{"formula": "Bi2TeSe2", "sg": "R-3m", "case": "interstitial Te", "xc": "ML-HSE06", "remark": "further charges may be stable", "(+1/0) level relative to the valence band maximum [eV]": 0.67}